Estimates, from a fitted model

compound | ML-estimated band gap [electron-volts]
BiIn₂AlS₆: 1.78
K2MgZrBi2O7: 3.33
LaTeI: 2.26
Cu0.8Li0.2I (F-43m): 3.24
K₃GaP₂O₈: 6.32
Pr0.84Al0.16H3: 2.52
SmZr₂Cu₃S₉: 1.25
Na₂Al₂Si₀.₇Ge₀.₃Se₆: 2.99
TmWClO4: 3.86
CdTe₀.₀₃Se₀.₉₇ (F4̄3m): 1.67
In₈Se₆Br₁₃Cl: 2.45
P0.98Nb0.02Se2: 1.91
Bi₂Se₀.₁₈₅₇Te₁.₆₇₁₃S₁.₁₄₂: 0.29
RbCe2Ag3O5: 2.41
SrAsHO₄: 5.18
HoAs0.7P0.3O4 (I41/amd): 6.19